Surrogate-model predictions

[surrogate r2SCAN+rVV10] α-Th(111) grown on hexagonal Dy(0001): work per unit area to separate the interface into two free surfaces = 2.45 J m-2
[surrogate r2SCAN+rVV10] tetragonal Ga2AsP(100) [zincblende (110)] grown on Th3P4-type Th3Sb4(110): work per unit area to separate the interface into two free surfaces = 1.14 J m-2
[surrogate r2SCAN+rVV10] L21 Co2FeAl(100) grown on hexagonal NbB2(11-20): work per unit area to separate the interface into two free surfaces = 4.6 J m-2
[surrogate r2SCAN+rVV10] monoclinic NbTe2(20-1) grown on 1T-PtTe2(0001): work per unit area to separate the interface into two free surfaces = 0.33 J m-2
[surrogate r2SCAN+rVV10] P4/mbm Hf3Ge2(100) on Fm-3m LiF(100) (remark: this method failed a lab check: work of separation): work per unit area to separate the interface into two free surfaces = 0.77 J m-2
[surrogate r2SCAN+rVV10] Ima2 Ba2In2O5(100) on Fm-3m NaBr(100): work per unit area to separate the interface into two free surfaces = 0.61 J m-2
[surrogate r2SCAN+rVV10] orthorhombic KAs(001) grown on cubic MgSe2(100): work per unit area to separate the interface into two free surfaces = 0.51 J m-2
[surrogate r2SCAN+rVV10] A15 Nb3Te(100) grown on orthorhombic Rh2O3(100) (remark: this method failed a lab check: work of separation): work per unit area to separate the interface into two free surfaces = 4.56 J m-2